Machine-learning estimates, not calculations

Cu2HgSiS4(110)/RbTmS2(10-11) interface
functional: ML-predicted r2SCAN+rVV10
work of separation: 0.48 J m-2

Pm-3m Ti3InN(100) on Pnnm Pd2B(010)
functional: ML-predicted r2SCAN+rVV10
work of separation: 3.11 J m-2

VN(100)/NiSb(0001) interface
functional: ML-predicted r2SCAN+rVV10
work of separation: 2.31 J m-2

TaRu(101)/VRh3(100) interface
functional: ML-predicted r2SCAN+rVV10
work of separation: 5.16 J m-2

Pnnm RuAs2(101) on Fm-3m GeTe(100)
functional: ML-predicted r2SCAN+rVV10
work of separation: 1.66 J m-2

NbAs(001)/tetragonal ZrO2(100) interface
functional: ML-predicted r2SCAN+rVV10
remark: this method failed a lab check: work of separation
work of separation: 2.72 J m-2

P42/mnm V8N(100) on Cmcm NiB(010)
functional: ML-predicted r2SCAN+rVV10
work of separation: 5.23 J m-2

C2/m Nb2Se(001) on Fm-3m Rb2SnCl6(100)
functional: ML-predicted r2SCAN+rVV10
remark: this method failed a lab check: work of separation
work of separation: 0.39 J m-2

BeO(0001)B/hexagonal MoTe2(0001) interface
functional: ML-predicted r2SCAN+rVV10
work of separation: 0.39 J m-2

PdS(101)/RuTe2(110) interface
functional: ML-predicted r2SCAN+rVV10
work of separation: 1.5 J m-2

Pm-3m NbIr3(100) on P-6m2 NbN(10-10)
functional: ML-predicted r2SCAN+rVV10
work of separation: 3.66 J m-2

Zr2InN(0001)/SiS2(010) interface
functional: ML-predicted r2SCAN+rVV10
remark: this method failed a lab check: work of separation
work of separation: 2.25 J m-2

P-31c Ti3O(0001) on P6/mmm MgB2(10-10)
functional: ML-predicted r2SCAN+rVV10
work of separation: 5.97 J m-2

WB2(10-12)/PrB6(111) interface
functional: ML-predicted r2SCAN+rVV10
work of separation: 2.49 J m-2

BaPd(010)/c-BN(110) interface
functional: ML-predicted r2SCAN+rVV10
remark: this method failed a lab check: work of separation
work of separation: 0.96 J m-2

tetragonal HfO2(001)/B(01-12) interface
functional: ML-predicted r2SCAN+rVV10
work of separation: 3.01 J m-2

Co2Al9(101)/Au(100) interface
functional: ML-predicted r2SCAN+rVV10
work of separation: 2.94 J m-2

YB12(100)/ThN(100) interface
functional: ML-predicted r2SCAN+rVV10
work of separation: 3.27 J m-2

SrNb4O6(001)/Cs(100) interface
functional: ML-predicted r2SCAN+rVV10
work of separation: 1.15 J m-2

NaCl(110)/PrBr3(10-11) interface
functional: ML-predicted r2SCAN+rVV10
work of separation: 0.25 J m-2

C2/m As2Te3(201) on I-42d CuGaTe2(110)
functional: ML-predicted r2SCAN+rVV10
work of separation: 0.26 J m-2

Ir4Si5(10-1)/Pt6Si5(001) interface
functional: ML-predicted r2SCAN+rVV10
work of separation: 3.3 J m-2

BiSe2(100)/MgO(100) interface
functional: ML-predicted r2SCAN+rVV10
work of separation: 0.42 J m-2

Cr3C2(001)/MgB4(001) interface
functional: ML-predicted r2SCAN+rVV10
remark: this method failed a lab check: work of separation
work of separation: 4.85 J m-2

AlP(110)/FeS2(100) interface
functional: ML-predicted r2SCAN+rVV10
work of separation: 1.17 J m-2

Nb5Si3(110)/Ta(110) interface
functional: ML-predicted r2SCAN+rVV10
work of separation: 4.33 J m-2

rhombohedral InSe(0001)/BaZnO2(10-10) interface
functional: ML-predicted r2SCAN+rVV10
work of separation: 0.38 J m-2

Y3Ge4(001)/TaRu(101) interface
functional: ML-predicted r2SCAN+rVV10
work of separation: 3 J m-2

Fm-3m Ca(111) on Fm-3m Th(111)
functional: ML-predicted r2SCAN+rVV10
work of separation: 1.31 J m-2

MgAg(100)/Sb(0001) interface
functional: ML-predicted r2SCAN+rVV10
work of separation: 0.87 J m-2

Ni(111)/TiB2(0001) interface
functional: ML-predicted r2SCAN+rVV10
work of separation: 5.7 J m-2

Ir(111)/LaCuOSe(102) interface
functional: ML-predicted r2SCAN+rVV10
remark: this method failed a lab check: work of separation
work of separation: 1.86 J m-2